# ML estimates for materials that may not exist (not simulated directly)

At the ML-r²SCAN+rVV10 level, R-3m CaCN2(01-12) on P21/m VSe3(001) (remark: this method failed a lab check) shows an ideal work of separation (W_sep) of 0.31 J m-2.

According to ML-r²SCAN+rVV10 with HSE06 band edges, the polar orthorhombic hafnia-structured ZrO₂(210)/Cu₃Au(111) interface has an n-type SBH of 2.23 eV.

At the ML-r²SCAN+rVV10 level, the CaSnO₃(001)/Fe(110) interface (remark: this method failed a lab check) shows a separation work of 2.58 J m-2.

According to ML-hybrid DFT (HSE06), monoclinic Ce₂Pu₄Ag₃Br₆O₃(11-1) surface (space group Cm) (from the bulk band edges) has an ionisation energy of 3.93 eV.

At the ML-DFT (r2SCAN) level, Te and Ba on each other's sites in Ba2TeBr2 (space group C2/c) (charge: 0) shows a site-exchange energy for two neighboring atoms of 5.19 eV.

At the ML-r²SCAN+rVV10 level, the TaSi₂(0001)/Cr(110) interface (remark: this method failed a lab check) shows a separation work of 4.57 J m-2.

According to ML-hybrid DFT (HSE06), Ga on Al's site in AgAlO2 (space group Pna21) (remark: further charges may be stable) has a donor level (+1/0) above Ev of 0.22 eV.

According to ML-HSE06 with spin–orbit coupling, Al0.75Ga0.25As0.25Sb0.75/In0.875Ga0.125As on InP(001) (remark: this method failed a lab check) has a conduction-band offset (In₀.₈₇₅Ga₀.₁₂₅As minus Al₀.₇₅Ga₀.₂₅As₀.₂₅Sb₀.₇₅) of -1.12 eV.

At the ML-DFT (r2SCAN) level, tetragonal Pt₂GeIn (space group I4/mmm) shows a plasma energy of 6.45 eV.

According to ML-BEEF-vdW, on RPBE's structures, hexagonal Hf₂AlP(0001) surface (space group P6₃/mmc) has a CO adsorption energy (BEEF-vdW) of -2.81 eV.

According to ML-r²SCAN+U, SrBiCoRuO6 (space group Pc) has a hole effective mass of 5.4 m_e.

According to ML-DFT (r2SCAN), orthorhombic MnInHfS₃ (space group Cmcm) has a B0 of 37.7 GPa.